Cs₃N₅W₂ in P3̄m1, trigonal
functional: ML-hybrid DFT (HSE06)
estimated Eg: 2.76 eV

Al₄BaMgO₈ in P3̄1m, trigonal
functional: ML-hybrid DFT (HSE06)
estimated Eg: 6.36 eV

AlCl₃H₂ in Cmcm, orthorhombic
functional: ML-hybrid DFT (HSE06)
estimated Eg: 5.86 eV

Br₄Ge₃Li₂PbTl₆ in I4₁/amd, tetragonal
functional: ML-hybrid DFT (HSE06)
estimated Eg: 0.33 eV

SnAs2S6 in R3
functional: ML-hybrid DFT (HSE06)
estimated Eg: 1.89 eV

AlGa₃La₁₂O₂₄ in Cmc2₁, orthorhombic
functional: ML-hybrid DFT (HSE06)
estimated Eg: 5.26 eV

lithium metaphosphate in R3̄, rhombohedral
functional: ML-DD-r2SCANH with spin-orbit coupling
estimated Eg: 10.81 eV

O₈SWZn₂ in C2/m, monoclinic
functional: ML-hybrid DFT (HSE06)
estimated Eg: 4.00 eV

Li₈O₈PbSn in Cmcm, orthorhombic
functional: ML-hybrid DFT (HSE06)
estimated Eg: 3.61 eV

Cs2Bi2V2WO12 in C2/c
functional: ML-hybrid DFT (HSE06)
estimated Eg: 4.34 eV

S₆Tl₃Y in Ia3̄, cubic
functional: ML-hybrid DFT (HSE06)
estimated Eg: 1.11 eV

O₈TlW₂Y in I4̄, tetragonal
functional: ML-hybrid DFT (HSE06)
estimated Eg: 3.71 eV

Ca4HfW3Si4O20 in P-1
functional: ML-PBE0
estimated Eg: 2.37 eV

CN₂Zn₅ in P6₃mc, hexagonal
functional: ML-hybrid DFT (HSE06)
estimated Eg: 0.19 eV

ORh₂ in P2₁/m, monoclinic
functional: ML-hybrid DFT (HSE06)
estimated Eg: 0.00 eV

Sr2PdAmO6 in P21/c
functional: ML-hybrid DFT (HSE06)
estimated Eg: 1.73 eV